Values estimated by a neural network for materials that may not exist:

Within ML-DFT-r2SCAN, the Mg-Pd-Au compound Mg2PdAu [P4/mmm] is found to have a modulus of rigidity of 32.9 GPa. amorphous S78Zr12Al10 oxide was studied in ML-DFT-r2SCAN (remark: a learned potential made the glass), where its ε(0) equals 6.54. Nb7Ge3 (niobium germanide) [I4/mcm] was studied in ML-DFT-r2SCAN, where its ω_p equals 2.87 eV. a Pt3Zn/AlN(000-1) Schottky junction was studied in ML-r2SCAN with HSE06 band edges (remark: this method failed a lab check), where its electron barrier height equals 3.48 eV. The (110) surface plane of Pd-Zn-Al compound PdZnAl2 [Fm-3m] was studied in ML-DFT-r2SCAN, where its workfunction equals 4.49 eV. Within ML-DFT-r2SCAN, the crystalline ReN/Al2O3 interface (remark: a learned potential made the glass; this method failed a lab check) is found to have an effective work function of 4.75 eV. Within ML-DFT-r2SCAN, PbZr7O16 (lead zirconium oxide) [P63mc] is found to have a CBM effective mass of 1.62 mₑ. CsTl(BH4)2 [R-3m] was studied in ML-DFT-HSE06, where its predicted energy band gap equals 5.39 eV.